# Learned estimates of DFT results (not calculations)

[ML-r2SCAN+rVV10] PbZr3O2 (Cmcm), (1 3 0) face: work function = 3.7 eV
[an ML model of a dielectric-dependent hybrid + spin-orbit coupling] junction between Y0.5La0.5ScO3 and LaIn0.5Ga0.5O3, coherently strained to (001)-oriented Na0.5Ag0.5NbO3 (remark: this method failed a lab check): hole barrier from the first layer into the second = 0.0 eV
[ML-r2SCAN+rVV10] monolayer BiOBr on Sn(100): unrelaxed work of separation = 0.3 J/m²
[ML-r2SCAN+rVV10] SnO(001) deposited on HfSi(001) (remark: this method failed a lab check): work of separation = 1.0 J/m²